crystal	functional	remark	effective workfunction Φ_eff [eV]
MoRe on amorphous Al2O3	ML-r2SCAN	a learned potential made the glass; this method failed a lab check	4.03
V3Ir deposited on HfO2, interfacial oxygen 4.5 nm⁻²	ML-r2SCAN	a learned potential made the glass; this method failed a lab check	4.19
SbIn deposited on Al2O3	ML-r2SCAN	a learned potential made the glass; this method failed a lab check	4.19
Ti3Y deposited on ZrO2	ML-r2SCAN	a learned potential made the glass; this method failed a lab check	3.60
largely disordered BeZn on amorphous Al2O3	ML-r2SCAN	a learned potential made the glass; this method failed a lab check	3.88
PtRe deposited on HfO2	ML-r2SCAN	a learned potential made the glass; this method failed a lab check	4.62
Y deposited on ZrO2	ML-r2SCAN	a learned potential made the glass; this method failed a lab check	3.58
FeCo deposited on HfO2	ML-r2SCAN	a learned potential made the glass; this method failed a lab check	4.20
crystalline Ni3Ti on amorphous HfO2 with 7 O/nm² between them	ML-r2SCAN	a learned potential made the glass; this method failed a lab check	4.51
crystalline HfTiC2 on amorphous Al2O3 with 4.5 O/nm² between them	ML-r2SCAN	a learned potential made the glass; this method failed a lab check	3.65
Cr3Zr deposited on ZrO2, interfacial oxygen 2 nm⁻²	ML-r2SCAN	a learned potential made the glass; this method failed a lab check	3.78
crystalline TcW deposited on ZrO2, interfacial oxygen 2 nm⁻²	ML-r2SCAN	a learned potential made the glass; this method failed a lab check	4.23
Pt3Tc deposited on HfSiO4	ML-r2SCAN	a learned potential made the glass; this method failed a lab check	5.19
AlSi deposited on HfSiO4	ML-r2SCAN	a learned potential made the glass; this method failed a lab check	3.89
TlTa deposited on ZrO2	ML-r2SCAN	a learned potential made the glass; this method failed a lab check	4.01
Ru3Ag deposited on HfO2	ML-r2SCAN	a learned potential made the glass; this method failed a lab check	4.11
crystalline HfWC2 deposited on SiO2	ML-r2SCAN	a learned potential made the glass; this method failed a lab check	3.88
crystalline Ni3Ag deposited on ZrO2	ML-r2SCAN	a learned potential made the glass; this method failed a lab check	4.39
V3Bi deposited on Al2O3	ML-r2SCAN	a learned potential made the glass; this method failed a lab check	4.18
ReZr deposited on ZrO2	ML-r2SCAN	a learned potential made the glass; this method failed a lab check	3.71
largely disordered LuY deposited on HfSiO4	ML-r2SCAN	a learned potential made the glass; this method failed a lab check	3.61
largely disordered MoCo deposited on HfO2, interfacial oxygen 7 nm⁻²	ML-r2SCAN	a learned potential made the glass; this method failed a lab check	4.83
Mo3Ir deposited on ZrO2	ML-r2SCAN	a learned potential made the glass; this method failed a lab check	4.13
PbSi3 deposited on Al2O3	ML-r2SCAN	a learned potential made the glass; this method failed a lab check	4.26
largely disordered ReHf deposited on Al2O3	ML-r2SCAN	a learned potential made the glass; this method failed a lab check	3.70
crystalline Hf3NbN4 on amorphous SiO2	ML-r2SCAN	a learned potential made the glass; this method failed a lab check	4.76
crystalline AgYN2 deposited on HfO2	ML-r2SCAN	a learned potential made the glass; this method failed a lab check	3.88
Lu3Cu on amorphous ZrO2	ML-r2SCAN	a learned potential made the glass; this method failed a lab check	3.58
crystalline IrNi deposited on ZrO2, interfacial oxygen 4.5 nm⁻²	ML-r2SCAN	a learned potential made the glass; this method failed a lab check	5.31
crystalline MoAlN2 deposited on ZrO2	ML-r2SCAN	a learned potential made the glass; this method failed a lab check	3.65
crystalline MoTa on amorphous Al2O3	ML-r2SCAN	a learned potential made the glass; this method failed a lab check	4.15
largely disordered MoSr on amorphous Al2O3 with 7 O/nm² between them	ML-r2SCAN	a learned potential made the glass; this method failed a lab check	3.08